Estimated by a model fitted to DFT

{"compound": "RhSi (111) [P2_13]/ZnO (0001)A [P6_3mc]", "method": "ML-estimated r2SCAN+rVV10", "remark": "this method failed a lab check: work of separation", "W_sep [J m-2]": 3.5}
{"compound": "Fe2B (001) [I4/mcm]/LaPb3 (100) [Pm-3m]", "method": "ML-estimated r2SCAN+rVV10", "W_sep [J m-2]": 2.5}
{"compound": "LaMg3 (110) [Fm-3m]/Ga2Se3 (010) [Cc]", "method": "ML-estimated r2SCAN+rVV10", "remark": "this method failed a lab check: work of separation", "W_sep [J m-2]": 1.7}
{"compound": "Ir2Si (001) [Pnma]/NiS (11-20) [R3m]", "method": "ML-estimated r2SCAN+rVV10", "W_sep [J m-2]": 2.3}
{"compound": "CaAg (001) [Cmcm]/LaPt2 (110) [Fd-3m]", "method": "ML-estimated r2SCAN+rVV10", "W_sep [J m-2]": 2.2}
{"compound": "Bi2Se3 (0001) [R-3m]/TlInTe2 (100) [I4/mcm]", "method": "ML-estimated r2SCAN+rVV10", "W_sep [J m-2]": 0.2}
{"compound": "Ni3Ge (110) [Pm-3m]/Hf2S (0001) [P6_3/mmc]", "method": "ML-estimated r2SCAN+rVV10", "W_sep [J m-2]": 5.2}
{"compound": "In2O3 (01−12) (corundum type)/Pd (111) interface", "method": "ML-estimated r2SCAN+rVV10", "remark": "this method failed a lab check: a work of adhesion's change between two substrates", "W_sep [J m-2]": 1.8}
{"compound": "scheelite-type BaWO4 (101)/Cr (110) interface", "method": "ML-estimated r2SCAN+rVV10", "remark": "this method failed a lab check: a work of adhesion's change between two substrates", "W_sep [J m-2]": 0.7}
{"compound": "CuAl2 (101) [I4/mcm]/HfGe2 (001) [Cmcm]", "method": "ML-estimated r2SCAN+rVV10", "W_sep [J m-2]": 2}
{"compound": "YPt2 (111) [Fd-3m]/BaSiO3 (001) [P2_12_12_1]", "method": "ML-estimated r2SCAN+rVV10", "remark": "this method failed a lab check: work of separation", "W_sep [J m-2]": 1.5}
{"compound": "Mo (110) [Im-3m]/K2PdCl4 (100) [P4/mmm]", "method": "ML-estimated r2SCAN+rVV10", "remark": "this method failed a lab check: work of separation", "W_sep [J m-2]": 1}
{"compound": "Pm-3m ZrRh3(100) on P42/mnm IrO2(101)", "method": "ML-estimated r2SCAN+rVV10", "W_sep [J m-2]": 4.3}
{"compound": "P63/mmc Nd(0001) on P63/mmc Na3P(10-10)", "method": "ML-estimated r2SCAN+rVV10", "remark": "this method failed a lab check: work of separation", "W_sep [J m-2]": 0.8}
{"compound": "PrHg (110) [Pm-3m]/TaRu (110) [P4/mmm]", "method": "ML-estimated r2SCAN+rVV10", "W_sep [J m-2]": 2.8}
{"compound": "Fe (111) [Im-3m]/Hf2N2S (01-11) [P-3m1]", "method": "ML-estimated r2SCAN+rVV10", "remark": "this method failed a lab check: work of separation", "W_sep [J m-2]": 1.8}